Estimates for ideal, clean interfaces

compound, functional, remark, result
P42/mnm IrO2(100) on Cmcm CaTi2O4(021), ML-predicted r2SCAN+rVV10, -, work of separation (WoS) 4.99 J m-2
tetragonal TiAl3(101)/C15 MgCu2(111), ML-predicted r2SCAN+rVV10, -, work of separation (WoS) 3.21 J m-2
hexagonal Zr(0001)/pyrite-type PdAs2(110), ML-predicted r2SCAN+rVV10, -, work of separation (WoS) 3.42 J m-2
R-3m Pt2Te3(0001) on P4/mmm K2PdCl4(100), ML-predicted r2SCAN+rVV10, this method failed a lab check: work of separation, work of separation (WoS) 0.18 J m-2
R-3m CdCN2(01-12) on Cmc21 Bi2SiO5(100), ML-predicted r2SCAN+rVV10, -, work of separation (WoS) 0.88 J m-2
antiperovskite Ti3InN(110)/rhombohedral Sr2NBr(10-14), ML-predicted r2SCAN+rVV10, this method failed a lab check: work of separation, work of separation (WoS) 1.93 J m-2
Pca21 ZrO2(100) on Cmcm Ca3VN3(100), ML-predicted r2SCAN+rVV10, -, work of separation (WoS) 1.41 J m-2
Fm-3m NdS(100) on Fd-3m Ge(100), ML-predicted r2SCAN+rVV10, this method failed a lab check: work of separation, work of separation (WoS) 1.39 J m-2
R-3m B13C2(01-15) on P6/mmm SrPd5(11-21), ML-predicted r2SCAN+rVV10, -, work of separation (WoS) 3.38 J m-2
cubic LuMg(110)/rhombohedral RbHoSe2(10-14), ML-predicted r2SCAN+rVV10, this method failed a lab check: work of separation, work of separation (WoS) 1.07 J m-2
C15 ZrW2(100)/cubic V3Si(100), ML-predicted r2SCAN+rVV10, -, work of separation (WoS) 5.37 J m-2
MoC(10−11)/Au(001) interface, ML-predicted r2SCAN+rVV10, "this method has passed no lab check, and failed one on pairs that react", interfacial cleavage energy 2.87 J m-2
tetragonal CaMoO4(001)/tetragonal K2PdCl4(001), ML-predicted r2SCAN+rVV10, -, work of separation (WoS) 0.23 J m-2
hexagonal NiAs(10-10)/cubic CsBr(110), ML-predicted r2SCAN+rVV10, this method failed a lab check: work of separation, work of separation (WoS) 0.3 J m-2
I4/mcm Pt3Ge(101) on Fm-3m NiSi2(110), ML-predicted r2SCAN+rVV10, -, work of separation (WoS) 3.07 J m-2
Nb2O5(111)/RuAl(110) interface, ML-predicted r2SCAN+rVV10, this method failed a lab check: a work of adhesion's change between two substrates, interfacial cleavage energy 1.45 J m-2
Fm-3m CeO2(110) on P4mm BaTiO3(100), ML-predicted r2SCAN+rVV10, -, work of separation (WoS) 1.96 J m-2
body-centered tetragonal In(110)/orthorhombic LiC(101), ML-predicted r2SCAN+rVV10, this method failed a lab check: work of separation, work of separation (WoS) 0.36 J m-2
NaTl-type LiGa(111)/monoclinic PbTi3O7(001), ML-predicted r2SCAN+rVV10, this method failed a lab check: work of separation, work of separation (WoS) 1.51 J m-2
bcc Mo(100)/rock-salt LiF(100), ML-predicted r2SCAN+rVV10, this method failed a lab check: work of separation, work of separation (WoS) 0.65 J m-2
monoclinic TaSe3(001)/tetragonal TaP(101), ML-predicted r2SCAN+rVV10, -, work of separation (WoS) 1.16 J m-2
Co-terminated CoSi(111)/Tl(0001) interface, ML-predicted r2SCAN+rVV10, "this method has passed no lab check, and failed one on pairs that react", interfacial cleavage energy 1.52 J m-2
Cmcm Fe3Al2Si4(010) on I4/mmm Nd2O2Te(103), ML-predicted r2SCAN+rVV10, this method failed a lab check: work of separation, work of separation (WoS) 1.45 J m-2
Fm-3m YP(100) on Cmc21 Cs2S3(110), ML-predicted r2SCAN+rVV10, this method failed a lab check: work of separation, work of separation (WoS) 0.35 J m-2